At the ML-r2SCAN+rVV10 level, the neutral Sb vacancy in monoclinic antimony selenide (Sb2Se3) (C2/m) (under antimony-rich conditions) shows a formation energy of 1.70 eV. At the ML-DFT-LDA level, the neutral Au vacancy in orthorhombic Au2V (Immm) (under gold-rich conditions) shows a formation energy of 1.44 eV. At the ML-r2SCAN+U level, a neutral O vacancy in MnGe2O6 (P42/mnm) (O-rich) shows a formation energy of 3.19 eV. At the ML-r²SCAN level, a neutral Al vacancy in Al5Ge3 (I4/mcm) (Al-rich) shows a formation energy of -0.15 eV. According to ML-r²SCAN, the neutral Bi vacancy in rhombohedral Bi6TeS12 (R-3) (under bismuth-rich conditions) has a formation energy of 2.39 eV. According to ML-r²SCAN, the neutral O vacancy in trigonal BiTe2O6 (P-31m) (under oxygen-rich conditions) has a formation energy of 1.46 eV. At the ML-r²SCAN level, a neutral Sb vacancy in Ca6Sb2Ni (P21/c) (Sb-rich) shows a formation energy of 3.74 eV. At the ML-r²SCAN level, the neutral Sn vacancy in orthorhombic Sn2Nb2O7 (C2221) (under tin-rich conditions) shows a formation energy of 2.11 eV. According to ML-r²SCAN, the neutral Ta vacancy in monoclinic TaMn2Se4 (C2/m) (under tantalum-rich conditions) has a formation energy of 1.41 eV. According to ML-r²SCAN, the neutral Cu vacancy in tetragonal Cu2GaSi2 (I4/mmm) (under copper-rich conditions) has a formation energy of 0.60 eV. At the ML-r²SCAN level, the neutral Y vacancy in trigonal AlCu2YSi (P-3m1) (under yttrium-rich conditions) shows a formation energy of 4.23 eV. According to ML-r2SCAN+rVV10, a neutral Cr vacancy in Au2Cr3 (R-3m) (Cr-rich) has a formation energy of 1.21 eV.